These calculated values have been blurred a little, so none is exact

| Compound | Space group | Case | Method | Remark | Result |
|---|---|---|---|---|---|
| monoclinic HfO2 | P21/c | Si on Hf's site next to Ta on Hf's site | approximate HSE06 | - | transition level for +1/0 relative to the VBM 5.04 eV |
| bulk 2H-WS2 | - | oxygen in place of one sulfur atom beside carbon at a sulfur site | approximate HSE06 | C_S–O_S(-1) has its parts in two layers | binding energy (positive if they attract) (C_S(-1) + O_S(0) → C_S–O_S(-1)) 0.37 eV |
| crystalline InGaZnO4, with Ga and Zn ordered in rows | - | single In vacancy with a vacancy on the O sublattice as its nearest neighbour | approximate HSE06 | - | binding energy (positive if they attract) (Fermi level at the conduction band's bottom) 1.96 eV |
| fcc Cu | - | C in interstitial configuration | approximate r2SCAN | - | hopping barrier for long-range diffusion (in all three dimensions) 0.75 eV |